Approximate values: calculated results with some random noise added.

Turning to Be replacing Al, Ga or In at the interface of In₀.₅Al₀.₅P grown on (001) In₀.₅Ga₀.₅P (1.55·10¹⁴ at./cm²), the approximate r²SCAN energy to transfer the dopant from the In₀.₅Ga₀.₅P interior to the interface amounts to about 0.00 eV.
As for beryllium occupying the gallium site at the boundary between the InAs layer and the underlying GaSb(001) (1.33·10¹⁴ at./cm²), the energy to transfer the dopant from the GaSb interior to the interface with approximate HSE06 comes out at about 0.02 eV.
Approximate r²SCAN puts the segregation energy from bulk Ge for Tl substituting for Ge or Si at the interface between Si₀.₅Ge₀.₅ and the Ge(001) substrate (0.78·10¹⁴ at./cm²) (remark: the alloy is an ordered stand-in) at -0.02 eV.
Question: For beryllium substituted for aluminum or indium at the interface between In₀.₅Al₀.₅As and the InP(001) substrate (1.43·10¹⁴ at./cm²), what is the energy to transfer the dopant from the InP interior to the interface in approximate HSE06? Answer: about -0.17 eV.
For Cu as an interstitial at the interface of In0.25Ga0.75N on GaN(0001) (2.85×10¹⁴ per cm²), we find the approximate r²SCAN energy to transfer the dopant from the GaN interior to the interface to be -0.55 eV.
Density functional theory with approximate HSE06 puts the energy to transfer the dopant from the In₀.₅Ga₀.₅As interior to the interface for Fe replacing Al, Ga or In at the interface of In₀.₅Al₀.₅As grown on (001) In₀.₅Ga₀.₅As (1.44·10¹⁴ at./cm²) at -0.04 eV.
Approximate HSE06 predicts the energy to transfer the dopant from the Si₀.₅Ge₀.₅ interior to the interface for an interstitial Cl atom at the Si₀.₅Ge₀.₅-on-Si(111) interface (1.95·10¹⁴ at./cm²) (remark: the alloy is an ordered stand-in) to be about 0.06 eV.
With the approximate r²SCAN functional, the energy to transfer the dopant from the In₀.₅Ga₀.₅P interior to the interface for Zn in place of Al, Ga or In at the interface of In0.5Al0.5P on In0.5Ga0.5P(001) (0.78×10¹⁴ per cm²) works out to about 0.06 eV.
Evaluating the segregation energy from bulk Si for Sn in place of Ge or Si at the interface of Si0.5Ge0.5 on Si(110) (0.6×10¹⁴ per cm²) (remark: the alloy is an ordered stand-in) with approximate r²SCAN gives 0.02 eV.
